Predictions of a model fitted to DFT (not first-principles results):

ML-r2SCAN with HSE06 band edges gives As on Ge's site in Ge (P63/mmc) (in the growth that favours it most) (remark: further charges may be stable) a formation energy with the Fermi level at midgap of 0.6 eV.

ML-r2SCAN with HSE06 band edges gives an As dopant on a F site in tetragonal SrCuSeF (P4/nmm) (growth conditions most conducive to defect formation) (remark: further charges may be stable) a formation energy with the Fermi level at midgap of 4.0 eV.

an ML model of the study of a defect (r2SCAN, against HSE06's band edges) predicts that an Au dopant on a Si site in monoclinic Mg2Si2As3P (C2) (remark: further charges may be stable) has a ΔE_f of the defect at midgap under optimal growth conditions for its formation of 2.4 eV.

ML-r2SCAN with HSE06 band edges predicts that interstitial H in Sr3Sc2O6 (I4/mmm) (in the growth that favours it most) (remark: further charges may be stable) has a formation energy with the Fermi level at midgap of 0.7 eV.

ML-r2SCAN with HSE06 band edges predicts that a native Zn interstitial in triclinic BaZnAs2O7 (P-1) (growth conditions most conducive to defect formation) (remark: further charges may be stable) has a formation energy with the Fermi level at midgap of 1.5 eV.

ML-r2SCAN+rVV10 with HSE06 band edges predicts that a La dopant on a Ca site in cubic CaSe (Fm-3m) (growth conditions most conducive to defect formation) (remark: further charges may be stable) has a formation energy with the Fermi level at midgap of -0.7 eV.

ML-r2SCAN with HSE06 band edges gives a S vacancy in monoclinic Cu2B2SeS3 (C2) (growth conditions most conducive to defect formation) (remark: further charges may be stable) a formation energy with the Fermi level at midgap of 2.4 eV.

ML-r2SCAN+rVV10 with HSE06 band edges predicts that a Br dopant on a Te site in rhombohedral InSiTe (R-3m) (growth conditions most conducive to defect formation) (remark: further charges may be stable) has a formation energy with the Fermi level at midgap of 0.6 eV.